Hf<sub>23</sub>Te<sub>10.3</sub>O<sub>66.7</sub> glass by ML-r²SCAN+rVV10 (remark: a learned potential made the glass) -> density ρ 7.86 g/cc